Approximate values from a learned model for real and hypothetical materials (not calculations):

Task: estimate the ML-r²SCAN result for the (001) surface of Pt₄Zn₂La (No. 139).
Answer: work function 4.07 eV